Neural-network predictions for possibly hypothetical materials (not first-principles results).

With ML-r2SCAN, we obtain for CoTaO4(0 1 0) surface (space group P-1) an ionization potential (IP) of 6.67 eV.

With ML-r2SCAN+rVV10, we obtain for PtHfS4(0 0 1) surface (space group P2/m) an ionization potential (IP) of 6.40 eV.